Surrogate-model predictions

| formula | case | functional | binding energy (positive if they attract) (Cu_i(-1) + Li_i(-1) → Cu_i–Li_i(-2)) [eV] |
|---|---|---|---|
| monoclinic HfO2 | interstitial Cu next to interstitial Li | ML-predicted HSE06 | 0.32 |